Output of a DFT surrogate for possibly hypothetical materials:

Within ML-r2SCAN meta-GGA, Fe2Se3S (space group Pm) is found to have an ε∞ (r2SCAN) of 17.7.